Machine-learning estimates for materials that may not exist (not first-principles results)

[ML-r²SCAN+U and HSE06] TiZrO₃ in P2₁2₁2₁: static dielectric constant κ = 22.4
[ML-r²SCAN+rVV10 with HSE06 band edges] SrTiO₃(110) covered by δ-NbN(100) (remark: this method failed a lab check): n-type barrier height = 0.11 eV
[ML-r²SCAN+rVV10] RbScTe2O8 in P-3m1: electron effective mass = 0.66 m_e
[ML-r²SCAN+rVV10] Sb in R3̄m, isolated La solute atom: solution energy relative to the elemental solute = -1.26 eV